Properties predicted by machine learning for possibly hypothetical materials (not first-principles results).

We ran ML-DFT-r2SCAN on Yb<sub>2</sub>SiO<sub>4</sub>(CO<sub>3</sub>) (P-1, no. 2) and found that its formation energy is -2.91 eV per atom.

We ran ML-HSEsol on Zr<sub>2</sub>As<sub>6</sub>Pb<sub>3</sub>Au<sub>9</sub>O<sub>30</sub> (P-1, no. 2) and found that its formation energy is -1.12 eV per atom.